Approximate values from a learned model for possibly hypothetical materials (not simulated directly):

With ML-r2SCAN+U, we obtain for MgTi$_3$O$_6$ (Ia-3, cubic) a density of 4.10 g/cm³.